Estimates, from a fitted model

compound | ML-estimated modulus of compression [GPa]
BrCl: 7.5
Mn0.53Fe0.47: 129
Ce2CdSi2: 73
CaH2SeO5: 54
Mg0.97Fe0.03O: 166
BeSnSb2 [I-42d]: 55
Rb1.78Cd0.22In2O7: 62
Rb2Ce(VS4)2: 19.7